Estimated by a model fitted to DFT

formula & space group & system & method & migration barrier [eV] \\
\hline
tetragonal ZrO2 & - & interstitial Sn (Sn_i) diffusion, q=+4 & ML-predicted DFT-r2SCAN & 2.63 \\
SiC & P63mc & N migration by the vacancy mechanism, 4H, on Si's site, paired with a vacancy of Si, charge +2 & ML-predicted DFT-r2SCAN & 6.81 \\
garnet Al5Y3O12 & - & interstitial Cr (Cr_i) diffusion, q=+3 & ML-predicted DFT-r2SCAN & 1.18 \\
α-quartz SiO2 & - & interstitial Br (Br_i) diffusion, q=+1 & ML-predicted DFT-HSE06 & 0.57 \\